Values estimated by a neural network for possibly hypothetical materials.

We ran ML-r²SCAN+rVV10 with HSE06 band edges on a Cu(001) coating on NaTaO$_3$(010) (orthorhombic perovskite type) and found that its electron barrier is 0.40 eV.

We ran ML-r²SCAN+rVV10 with HSE06 band edges on an Ir(111) coating on BaO(001) (rock salt type) and found that its electron barrier is 2.08 eV.

We ran ML-r²SCAN+rVV10 with HSE06 band edges on a Ca(001) coating on CaCO$_3$(10$\bar{1}$4) (calcite type) and found that its electron barrier is 1.61 eV.

When an Al$_3$Sc(111) coating on LaScO$_3$(001) (orthorhombic perovskite type) is calculated with ML-r²SCAN+rVV10 with HSE06 band edges, the electron barrier is 1.80 eV.

We ran ML-r²SCAN+rVV10 with HSE06 band edges on a Pd(001) coating on KTaO$_3$(110) (cubic perovskite type) and found that its electron barrier is 0.19 eV.

When an Ag(111) coating on SiO$_2$(100) (rutile structure) is calculated with ML-r²SCAN+rVV10 with HSE06 band edges, the electron barrier is 2.09 eV.

We ran ML-r²SCAN+rVV10 with HSE06 band edges on a Pt(111) coating on GeO$_2$(110) (rutile structure) and found that its electron barrier is 0.97 eV.

We ran ML-r²SCAN+rVV10 with HSE06 band edges on a Cd(0001) coating on AlF$_3$(10$\bar{1}$0) (rhombohedral trifluoride type) and found that its electron barrier is 1.62 eV.

When a Mo(110) coating on ZnF$_2$(100) (rutile type) is calculated with ML-r²SCAN+rVV10 with HSE06 band edges, the electron barrier is 1.54 eV.

We ran ML-r²SCAN+rVV10 with HSE06 band edges on a Sr(111) coating on LaAlO$_3$(11$\bar{2}$0) (rhombohedral perovskite type) and found that its electron barrier is 0.71 eV.

We ran ML-r²SCAN+rVV10 with HSE06 band edges on a Re(0001) coating on Ca-terminated CaTiO$_3$(010) (orthorhombic perovskite type) and found that its electron barrier is 0.72 eV.

When an Ir(111) coating on HfSiO$_4$(101) (zircon type) is calculated with ML-r²SCAN+rVV10 with HSE06 band edges, the electron barrier is 4.51 eV.

We ran ML-r²SCAN+rVV10 with HSE06 band edges on a Pd(001) coating on B$_2$O$_3$(01$\bar{1}$1) (trigonal boria type) and found that its electron barrier is 3.62 eV.

We ran ML-r²SCAN+rVV10 with HSE06 band edges on a Pt(111) coating on SnO$_2$(101) (rutile type) and found that its electron barrier is 0.47 eV.

We ran ML-r²SCAN+rVV10 with HSE06 band edges on a Co(0001) coating on Ga$_2$O$_3$(010) (β-gallia structure) and found that its electron barrier is 1.08 eV.

We ran ML-r²SCAN+rVV10 with HSE06 band edges on an Ag(111) coating on Ca-terminated CaSnO$_3$(010) (orthorhombic perovskite type) and found that its electron barrier is 1.08 eV.